Estimates for ideal, clean interfaces

- interface between Pd (111) and TaN (11$\bar{2}$0) (ε-TaN type): ML-r2SCAN+rVV10 (remark: this method has passed no lab check, and failed one on pairs that react) work of separation 2.3 J/m²
- Cmcm ZrSi2(001) on P21/m HfS3(001): ML-r2SCAN+rVV10 (remark: this method failed a lab check: work of separation) work of separation 0.8 J/m²
- cubic Rb$_2$Se (111) with a trigonal NiTe$_2$ (0001) overlayer: ML-r2SCAN+rVV10 (remark: this method failed a lab check: work of separation) work of separation 0.2 J/m²
- I41md NbAs(001) on Fd-3m YRh2(111): ML-r2SCAN+rVV10 work of separation 3.3 J/m²
- R3m MoS2(0001) on P63/mmc WSe2(0001): ML-r2SCAN+rVV10 work of separation 0.4 J/m²
- I4/mmm Hf3Te2(001) on P-1 HfZrO4(101) [baddeleyite (-101)]: ML-r2SCAN+rVV10 (remark: this method failed a lab check: work of separation) work of separation 0.4 J/m²
- Im-3m Cs(110) on Fm-3m ScN(100): ML-r2SCAN+rVV10 (remark: this method failed a lab check: work of separation) work of separation 0.4 J/m²
- Fd-3m PrPt2(111) on I4/mcm Hf2Ge(112): ML-r2SCAN+rVV10 work of separation 3.9 J/m²
- Ag(001) on VSi2(11−21) (C40 structure): ML-r2SCAN+rVV10 (remark: this method has passed no lab check, and failed one on pairs that react) work of separation 2.1 J/m²
- orthorhombic AlGaN$_2$ (110) [wurtzite (10-10)] with a C15 NdMg$_2$ (111) overlayer: ML-r2SCAN+rVV10 (remark: this method failed a lab check: work of separation) work of separation 2.6 J/m²
- rhombohedral LiPb (10$\bar{1}$1) with an orthorhombic Zr$_2$Se (010) overlayer: ML-r2SCAN+rVV10 work of separation 1.7 J/m²
- Pm-3m PaIr3(100) on Fm-3m Rh(100): ML-r2SCAN+rVV10 work of separation 5 J/m²